ML-DFT-r2SCAN gives the In4BeZr30CTe18(10-11) surface (P31m) an E_surf of 1.10 J m⁻².
ML-r2SCAN+rVV10 with HSE06 band edges predicts that Pb(111) on YVO4(100) (zircon structure) has an n-SBH of 0.26 eV.
ML-DFT-HSE06 predicts that a-Si0.77Ta0.19Mg0.04O1.734N0.214 (remark: a learned potential made the glass) has a predicted band gap including tail states of 3.99 eV.
an ML model of a dielectric-dependent hybrid+SOC predicts that the CaZr0.25Hf0.75O3/SrHf0.75Ti0.25O3 heterojunction on a (001) KTaO3 substrate (remark: this method failed a lab check) has a valence band discontinuity ΔEv (positive if higher in the first layer) of -0.14 eV.
ML-DFT-r2SCAN predicts that W3Er2Ba6O18 (R-3m) (remark: without LO-TO splitting) has a maximum zone-center phonon frequency (no LO-TO splitting) of 869 cm-1.
ML-r2SCAN with hybrid band edges predicts that amorphous Lu0.9Sc0.1S0.91N0.39 on GaN (remark: a learned potential made the glass; this method failed a lab check) has a conduction band offset (CBO, the insulator relative to the semiconductor) of 0.79 eV.
ML-r2SCAN+rVV10 gives AlNaKCsH2F4 (I-4m2) a shear modulus of elasticity of 23.5 GPa.
ML-r2SCAN+rVV10 gives InMg3At2I2 (I4/mmm) an effective mass of a hole (m*h) of 0.52 m0.
ML-DFT-HSE06 predicts that the GaInP2(11-20) surface (R3m) (from the bulk band edges) has an E_vac − E_VBM of 5.43 eV.
ML-r2SCAN with HSE06 band edges predicts that the La(Lu) defect in SnMgYLuO6 (R3) (remark: further charges may be stable) has an acceptor ionization energy (0/-1) of 5.60 eV.
ML-HSE06+SOC gives the Si0.03125Ge0.96875/Ge heterojunction on a (001) In0.25Ga0.75As substrate (remark: this method failed a lab check) a conduction band discontinuity ΔEc (positive if higher in the second layer) of 0.00 eV.
ML-DFT-r2SCAN gives Nb4Zr2Mg2N5 (P-3m1) a shear modulus of elasticity of 97 GPa.